| compound | space group | theory | hole mass [m_e] |
|---|---|---|---|
| tetragonal Ag4CrInS4Sc2Se4 | I-4 | ML-r²SCAN+rVV10 | 2.07 |